Q: What does ML-r²SCAN give for a crystalline Zr<sub>3</sub>HfN<sub>4</sub> gate on amorphous HfO<sub>2</sub>, with 4.5 interfacial O atoms per nm² (remark: a learned potential made the glass)?
A: The work of separation W<sub>sep</sub> without relaxation is 4.85 J m-2.

Q: What does ML-r²SCAN give for a crystalline NbMoN<sub>2</sub> gate on amorphous ZrO<sub>2</sub>, with 2 interfacial O atoms per nm² (remark: a learned potential made the glass)?
A: The work of separation W<sub>sep</sub> without relaxation is 3.71 J m-2.

Task: estimate the ML-r²SCAN result for a crystalline Ni<sub>3</sub>Al gate on amorphous Al<sub>2</sub>O<sub>3</sub>, with 7 interfacial O atoms per nm² (remark: a learned potential made the glass).
Answer: work of separation W<sub>sep</sub> without relaxation 3.04 J m-2

Q: What does ML-r²SCAN give for a SnSr gate on amorphous ZrO<sub>2</sub>, with 7 interfacial O atoms per nm² (remark: a learned potential made the glass)?
A: The work of separation W<sub>sep</sub> without relaxation is 2.99 J m-2.

Q: What does ML-r²SCAN give for an AlMo gate on amorphous Al<sub>2</sub>O<sub>3</sub> (remark: a learned potential made the glass)?
A: The work of separation W<sub>sep</sub> without relaxation is 1.61 J m-2.

Q: What does ML-r²SCAN give for Rh3Ni on amorphous Al2O3 (remark: a learned potential made the glass)?
A: The work of separation W<sub>sep</sub> without relaxation is 1.43 J m-2.

Q: What does ML-r²SCAN give for a CdNb gate on amorphous SiO<sub>2</sub> (remark: a learned potential made the glass)?
A: The work of separation W<sub>sep</sub> without relaxation is 0.27 J m-2.

Q: What does ML-r²SCAN give for a Sr<sub>3</sub>Mg gate on amorphous ZrO<sub>2</sub> (remark: a learned potential made the glass)?
A: The work of separation W<sub>sep</sub> without relaxation is 3.00 J m-2.

Q: What does ML-r²SCAN give for a PtTa gate on amorphous HfSiO<sub>4</sub> (remark: a learned potential made the glass)?
A: The work of separation W<sub>sep</sub> without relaxation is 1.65 J m-2.

Task: estimate the ML-r²SCAN result for crystalline Zr3Nb on amorphous HfSiO4 (remark: a learned potential made the glass).
Answer: work of separation W<sub>sep</sub> without relaxation 3.07 J m-2

Task: estimate the ML-r²SCAN result for an IrW gate on amorphous SiO<sub>2</sub> (remark: a learned potential made the glass).
Answer: work of separation W<sub>sep</sub> without relaxation 1.23 J m-2

Task: estimate the ML-r²SCAN result for a Pt<sub>3</sub>Re gate on amorphous Al<sub>2</sub>O<sub>3</sub> (remark: a learned potential made the glass).
Answer: work of separation W<sub>sep</sub> without relaxation 1.34 J m-2